crystal  space group  case  method  remark  result
orthorhombic YGe (010) on cubic GaP (110)  -  -  ML-r2SCAN+rVV10  this method failed a lab check  work of separation 1.55 J/m²
bilayer MnF4  -  -  ML-r2SCAN+rVV10  this method failed a lab check  work of separation 0.275 J/m²
amorphous 35.5La$_2$O$_3$-37.7ZnO-9.4In$_2$O$_3$-17.4ZrO$_2$ (mol%)  -  -  ML-r2SCAN+rVV10  a learned potential made the glass  density 6.12 g/cm³
Zn6Te2Se3S  C2/m  (100) surface, from the bulk band edges  ML-r2SCAN+rVV10  -  ionization potential 5.42 eV
Li2CeSc2Se6  C2/m  (001) surface  ML-r2SCAN  -  ionization potential 4.98 eV
orthorhombic Sr$_2$Ge$_3$  Cmcm  -  ML-r2SCAN  -  bulk modulus 44.8 GPa
tetragonal YSi$_2$ (103) on tetragonal SnO$_2$ (110)  -  -  ML-r2SCAN+rVV10  this method failed a lab check  work of separation 1.72 J/m²
monoclinic silicon(IV) selenide(11$\bar{3}$)  P2$_1$/c  -  ML-r2SCAN+rVV10  -  ionization potential 6.06 eV